Estimates, from a fitted model

# ML-estimated elastic constant C33 [GPa]; ML-estimated shear modulus [gigapascals]; ML-estimated enthalpy of formation ΔH_f [eV/at.]; ML-estimated Young's modulus E [GPa]
CsMn(SO$_{4}$)$_{2}$: 39 18 -1.9 42.4
Sm$_{0.06}$Tb$_{0.94}$ intermetallic: 70 22 -0.05 54
KC$_{3}$ (potassium carbide): 44 13 0.11 31.8
F$_{1.7}$Cl$_{0.3}$: 22 4.8 -0.80 12.3
TaC$_{2}$ (tantalum carbide): 743 230 -0.33 527
KAlS$_{2}$ (potassium aluminum sulfide): 42 12 -1.6 30.7
Ta$_{0.92}$Si$_{2}$Ti$_{0.08}$: 470 150 -0.48 360
HfAlNi: 200 80 -0.67 209